At the ML-r2SCAN+rVV10 level, Ti2InN (0001) (P63/mmc)/GeSb2Te4 (0001) (R-3m) (remark: this method failed a lab check) shows a work of separation of 2.27 J/m².